Surrogate-model predictions

| compound | space group | system | method | remark | result |
|---|---|---|---|---|---|
| hafnon, HfSiO4 | - | O vacancy adjacent to Cu at an interstitial site | surrogate HSE06 | shallow levels aren't counted | E(-2/-3) − E_VBM 6.6 eV |
| GeO2 | P3121 | diffusing N interstitials with charge 0, α-quartz | ML-estimated r2SCAN | - | rate-limiting migration barrier 1.45 eV |
| quartz (SiO2) | P3221 | Be on Si's site next to F on O's site | ML-estimated HSE06 | - | fixed-charge binding energy (q = -1) 4.44 eV |
| 4H-SiC | - | complex of F on the C site and an extra, interstitial C atom | ML-estimated HSE06 | - | reaction energy gain for F_C(+1) + C_i(-1) → F_C–C_i(0) 4.67 eV |
| α-Al2O3 | - | In on Al's site next to Sc on Al's site | ML-estimated HSE06 | - | binding energy (positive if they attract) (Fermi level at the conduction band's bottom) 0.48 eV |
| anatase TiO2 | - | nearest-neighbor pair of a lanthanum atom occupying a titanium site and carbon at a titanium site | ML-predicted HSE06 | shallow levels aren't counted | ε(0/-1) referenced to the valence band edge 1.35 eV |
| rutile SnO2 | P42/mnm | complex of Mo on the Sn site and a Na atom at an interstitial site | ML-HSE06 | - | binding energy (positive if they attract) (Mo_Sn(+2) + Na_i(+1) → Mo_Sn–Na_i(+3)) -0.63 eV |
| BN | F-43m | Lu replacing a B atom next to substitutional Ta on the B sublattice | ML-predicted HSE06 | shallow levels aren't counted | +1/0 thermodynamic level (from VBM) 4.07 eV |
| monoclinic ZrO2 | - | interstitial Be beside La in place of one Zr atom | ML-HSE06 | shallow levels aren't counted | ε(+1/-1) above the valence band maximum 4.43 eV |
| cuprite Cu2O | - | Na-on-Cu substitution with C occupying one O site as its nearest neighbour | estimated HSE06 | - | binding energy of the neutral pair -0.16 eV |
| rhombohedral LaAlO3 | - | substitutional Ta on the Al site immediately neighbouring the Ta_Al substitutional defect | ML-estimated HSE06 | shallow levels aren't counted | CBM-referenced depth of ε(+2/+1) 0.84 eV |
| bixbyite Y2O3 | - | Si-on-Y substitution and Ni at a site normally held by Y side by side | ML-estimated HSE06 | shallow levels aren't counted | ε(-2/-3) above the valence band maximum 4.98 eV |
| hexagonal La2O3 | - | one Si atom in place of a host La atom with Fe occupying one La site as its nearest neighbour | ML-HSE06 | - | reaction energy gain for Fe_La(-1) + Si_La(+1) → Fe_La–Si_La(0) 0.4 eV |
| zircon-type ZrSiO4 | - | single Be atom replacing Si paired with a vacant Si site at nearest-neighbour distance | surrogate HSE06 | - | binding energy (positive if they attract) (between neutral defects) 1.38 eV |
| zinc-blende GaAs | F-43m | Sr-on-Ga substitution and substitutional O on the As site on neighbouring sites | estimated HSE06 | shallow levels aren't counted | thermodynamic charge transition level (0/-2) from the valence band 1.26 eV |
| silicon | - | H_i-Mn_i pair | ML-estimated HSE06 | - | binding energy (positive if they attract) (between neutral defects) 2.22 eV |
| diamond | - | Sr_C + V_C complex with charge +2 | ML-predicted r2SCAN | - | diffusion barrier 7.45 eV |
| AlN | - | +1 state of P_int, wurtzite | surrogate r2SCAN | - | long-range migration barrier 1.22 eV |
| WSe2 | P63/mmc | Cu migration by the interstitial mechanism, bulk 2H, charge +1 | ML-predicted r2SCAN | - | migration barrier 0.66 eV |
| Ge | Fd-3m | Ni migration by the interstitial mechanism, diamond-cubic, charge +1 | estimated HSE06 | - | migration energy 0.15 eV |
| wurtzite GaN | - | nearest-neighbor pair of substitutional titanium on the gallium sublattice and hafnium substituting for gallium | ML-HSE06 | - | binding energy with the Fermi level at mid-gap -0.35 eV |
| monoclinic Ga2O3 | - | substitutional Mo on the Ga site next to a vacancy on the O sublattice | ML-HSE06 | shallow levels aren't counted | +5/+4 charge-state transition energy above the VBM 0.73 eV |
| tetragonal SnO | - | Fe_Sn-Co_i pair | ML-predicted HSE06 | - | binding energy associated with Fe_Sn(0) + Co_i(+1) → Fe_Sn–Co_i(+1) 0.28 eV |
| Au | Fm-3m | Cu_Au with a neighbouring V_Au, fcc | surrogate r2SCAN | - | kinetic barrier to long-range diffusion 0.6 eV |
| tetragonal SrTiO3 | - | nearest-neighbour pair of C substituting for Sr and a single As atom replacing Sr | surrogate HSE06 | - | energy lowering upon pairing, As_Sr(+1) + C_Sr(+2) → As_Sr–C_Sr(+3) 0.9 eV |
| HfO2 | P21/c | Mn migration by the interstitial mechanism, monoclinic, charge 0 | ML-predicted r2SCAN | - | migration energy 2.61 eV |
| bixbyite In2O3 | Ia-3 | Ca on In's site next to a vacancy of O | ML-predicted HSE06 | shallow levels aren't counted | ε(+2/+1) referenced to the valence band edge 0.07 eV |
| CuAu-I ordered InGaAs2 | P-4m2 | Fe_i defect paired with substitutional Sr on the Ga site at nearest-neighbour distance, an ordered alloy | surrogate HSE06 | - | fixed-charge binding energy for Sr_Ga(-1) + Fe_i(+1) → Sr_Ga–Fe_i(0) 0.46 eV |
| Hf0.5Zr0.5O2 in hafnia's polar orthorhombic form, with Hf and Zr in alternate (001) planes | - | interstitial H directly beside a single As atom replacing Zr | estimated HSE06 | - | energy gain upon As_Zr(0) + H_i(-1) → As_Zr–H_i(-1) 1.19 eV |
| β-Si3N4 | P63/m | La occupying one Si site paired with Nb occupying one Si site at nearest-neighbour distance | ML-predicted HSE06 | shallow levels aren't counted | thermodynamic charge transition level (+1/0) from the valence band 0.79 eV |
| cubic CeO2 | - | C-on-O substitution paired with Al substituting for Ce at nearest-neighbour distance | ML-estimated HSE06 | shallow levels aren't counted | ε(-2/-3) referenced to the valence band edge 3.13 eV |
| GaP | F-43m | gold migration by the interstitial mechanism, zinc-blende, charge -1 | ML-r2SCAN | - | energy barrier for diffusion (excluding formation) 0.79 eV |